Machine-learning estimates (not calculations).

ML-r²SCAN predicts that amorphous tantalum bismuth boron oxide (Bi/(Ta+Bi+B) = 0.32, B/(Ta+Bi+B) = 0.23) (remark: a learned potential made the glass) has a static dielectric constant of 19.
ML-r²SCAN+rVV10 predicts that a neutral oxygen monovacancy in Rb3VO4 (space group P-43m, No. 215) (O-rich) has a formation energy of 5.4 eV.
ML-HSE predicts that Ir2H10Cl2Si2Pt (space group P4/mnc, No. 128) has a predicted band gap of 1.8 eV.
ML-r²SCAN predicts that the (10-1) surface of MnFe3B8 (space group Pm) has a work function of 4.8 eV.
ML-r²SCAN+rVV10 gives Na3TaSe4 (space group I-43m, No. 217) a predicted band gap of 1.9 eV.
ML-HSE gives Rb3YCe2Te6 (space group C2/m, No. 12) a predicted band gap of 2.7 eV.
ML-r²SCAN predicts that the (001) surface of Sc2TaC2 (space group C2/c) has a work function of 3.2 eV.
an ML model of a dielectric-dependent hybrid with spin–orbit coupling predicts that LaGa0.25Sc0.75O3/BaTiO3 on Ba0.5Sr0.5TiO3(001) (remark: this method failed a lab check) has a hole barrier from the first layer into the second of -0.3 eV.
ML-HSE06 with spin–orbit coupling predicts that Al0.5Ga0.5N/In0.125Al0.75Ga0.125N on Al0.5625Ga0.4375N(0001) (remark: this method failed a lab check) has a hole barrier from the first layer into the second of 0.0 eV.
ML-r²SCAN predicts that AgCu2PS4 (space group Pmn2_1, No. 31) has an electronic permittivity by r2SCAN of 7.7.
ML-HSE gives the (101) surface of Cu3Hg7Ge3O16 (space group Pbam) (from the bulk band edges) an ionization potential of 7.0 eV.
ML-r²SCAN+U gives Pr2MgVO6 (space group R-3, No. 148) a hole mass of 10 m_e.
ML-HSE06 with spin–orbit coupling gives the interface of InxAl1−xAs (x = 0.0625) with In0.5Al0.125Ga0.375P (substrate: GaAs(110)) (remark: this method failed a lab check) an electron barrier from the first layer into the second of 0.1 eV.
ML-r²SCAN gives the a-HfO2/largely disordered Ni3Zr interface, with 7 O/nm² at the interface (remark: a learned potential made the glass) a unrelaxed work of separation of 3.6 J/m².
ML-r²SCAN+rVV10 predicts that antifluorite Na2O (111) on a rhombohedral ZnTiO3 (0001) substrate, lattice match 3 (remark: this method failed a lab check) has a work of separation of 1.4 J/m².
ML-r²SCAN+rVV10 gives P63/mmc La(0001) on P42/mnm TiO2(110) (remark: this method failed a lab check) a work of separation of 2.8 J/m².
ML-r²SCAN gives a neutral scandium monovacancy in Fe5Si2Sc (space group I4/mcm, No. 140) (Sc-rich) a formation energy of 3.4 eV.
ML-r²SCAN+rVV10 gives CaCoC (space group P4/nmm, No. 129) a bulk modulus of 78 GPa.
ML-r²SCAN predicts that the (011) surface of Nd2Ni2Au (space group Immm, No. 71) has an adsorption energy of H2O by r2SCAN of -0.8 eV.
ML-r²SCAN+rVV10 gives hexagonal VB2 (10-12) on a cubic GaP (100) substrate (remark: this method failed a lab check) a work of separation of 3.1 J/m².
ML-r²SCAN+rVV10 predicts that K3Bi6Te12Pd5Se4 (space group R-3m) has a bulk modulus of 34 GPa.
ML-r²SCAN+rVV10 gives amorphous aluminum niobium hafnium oxide (Nb/(Al+Nb+Hf) = 0.16, Hf/(Al+Nb+Hf) = 0.07) (remark: a learned potential made the glass) a Young's modulus of 149 GPa.
ML-r²SCAN gives Y6Ti9B10O5 (space group P3m1) a resistivity at 300 K of 58 μΩ cm.
ML-r²SCAN+rVV10 predicts that the TiB (210)/Pd (111) interface (remark: this method failed a lab check) has a work of separation of 4.6 J/m².
ML-r²SCAN gives La2PtSi2 (space group C2/m, No. 12) a formation energy of -1.0 eV per atom.
ML-r²SCAN with HSE06's shift gives amorphous Ag–Ga–Sb–Se (48 at.% Ag, 6 at.% Ga, 18 at.% Sb and 28 at.% Se) (remark: a learned potential made the glass; this method failed a lab check) a predicted Tauc gap of 1.0 eV.
ML-r²SCAN gives the Ge–Zn antisite pair in Sr2Ge3ZnSi4 (space group P-4m2, No. 115) (charge: 0) an energy to exchange two nearby atoms of 0.1 eV.
ML-r²SCAN+U and HSE06 gives Li5Mn7O16 (space group Pnnm, No. 58) a static dielectric constant of 13.
ML-r²SCAN+rVV10 gives monolayer Sb2Te3 on Sn(100) a unrelaxed work of separation of 0.4 J/m².
ML-r²SCAN gives the (100) surface of PmYU2P4 (space group P2/m) a work function of 3.4 eV.
ML-r²SCAN+rVV10 predicts that ML MoSi2N4 in contact with Al (110) has a unrelaxed work of separation of 0.3 J/m².
ML-r²SCAN predicts that ScTa12As8Te8 (space group R3m, No. 160) has a predicted band gap of 0.0 eV.